Source of all values: a machine-learned model estimating the named method's output, not calculations or measurements. Some random noise has been added.

The short answer is that the estimated r2SCAN work of separation after relaxation for the interface between TiAl(101) and Ti-ended Ti5Si3(10-11) (Mn5Si3 structure) containing 4.9 atoms/nm² of S (remark: not checked against measurements) is 1.5 J/m2.
We consider Mo(110) on C-ended ζ-Fe2N-type W2C(110) with P at 10.0 atoms per nm² trapped beneath the film (remark: this method has passed no lab check, and failed one on pairs that react), for which the estimated r2SCAN+rVV10 relaxed work of adhesion is about 1.6 J/m2.
Checked the estimated r2SCAN+rVV10 impurity-modified work of separation for Os(0001) on ZrO2(101) (tetragonal zirconia structure) with 4.4 atoms of H per square nanometre between them (remark: this method failed a lab check: a work of adhesion's change between two substrates) and got about 1.2 J/m2.
Next is an overlayer of Os(0001) on NiGe(111) (MnP structure) with an amount of Cl equivalent to 0.20 ML at the buried interface (remark: this method has passed no lab check, and failed one on pairs that react), where estimated r2SCAN+rVV10 puts the relaxed work of separation (impurity left on the energetically preferred surface) at about 1.3 J/m².
Within estimated r2SCAN+rVV10, the relaxed separation energy per unit area for the Ni(001)-on-ZrO2(101) (tetragonal zirconia structure) interface carrying O at a dose of 9.9e14 cm^-2 (remark: this method failed a lab check: a work of adhesion's change between two substrates) comes to 1.0 J/m2.
We consider a film of Pt(001) on Fe2P-type Pd2Si(11-21) with Cr at a dose of 7.5e14 cm^-2 at the interface (remark: not checked against measurements), for which the estimated r2SCAN relaxed separation work is 2.9 J/m².
If estimated r2SCAN is used for the CuAu(101)/YOF(0001) (rhombohedral oxyfluoride structure) junction incorporating Al at an areal density of 2.4 nm^-2 (remark: not checked against measurements), the resulting work of separation after relaxation is 0.35 J/m².
Modelling Cu(111)/Ta-ended TaN(0001) (tungsten carbide structure) with 9.6 O atoms per square nanometre between film and substrate (remark: this method has passed no lab check, and failed one on pairs that react) with estimated r2SCAN+rVV10, one finds that the relaxed work of separation is about 1.2 J/m2.
This section concerns the Sb(0001)/V-ended SrVO3(001) (cubic perovskite structure) stack with an amount of O equivalent to 1.67 ML between the layers (remark: this method has passed no lab check, and failed one on pairs that react), whose impurity-modified work of separation in estimated r2SCAN+rVV10 is 1.6 J/m².
System: berlinite-type GaPO4(01-12) covered first with 2.2 Ti atoms per square nanometre and then with Pt(001) (remark: not checked against measurements); functional: estimated r2SCAN; separation energy per unit area (after relaxation, impurity kept on the side that minimizes the energy): 1.2 J/m2.
Here the work of separation (relaxed, with the impurity staying on whichever surface gives the lower energy) for K(110) bonded to Sc-ended ScB2(0001) (aluminium diboride structure) with H at 2.7 atoms per nm² in between (remark: this method has passed no lab check, and failed one on pairs that react) is given by estimated r2SCAN+rVV10 as 0.74 J/m².
With estimated r2SCAN, the work of separation (relaxed separated slabs minus the joined interface, per unit area, with the impurity on its preferred side) for a film of Al(111) on HfC(110) (rock salt structure) with an amount of C equivalent to 0.29 ML at the interface (remark: not checked against measurements) is about 2.91 J/m2.
The estimated r2SCAN+rVV10 relaxed separation energy per unit area for the interface between Mg(0001) and B-ended aluminium diboride-type MgB2(0001) containing 12.3 Cl atoms per square nanometre (remark: this method has passed no lab check, and failed one on pairs that react) is about 2.7 J/m².
Within the estimated r2SCAN+rVV10 approximation, the film-substrate work of separation (including relaxation, with the impurity remaining on the surface where it is more stable) for the Pt(111)/PtCoO2(01-12) (delafossite structure) interface after the addition of 3.9 atoms/nm² of Cl (remark: this method has passed no lab check, and failed one on pairs that react) takes the value about 1.0 J/m2.
Checked the estimated r2SCAN+rVV10 relaxed interfacial work of separation for an overlayer of La(111) on Hf-ended orthorhombic perovskite-type SrHfO3(010) with F at 3.0 atoms per nm² at the buried interface (remark: this method failed a lab check: a work of adhesion's change between two substrates) and got 1.6 J/m².
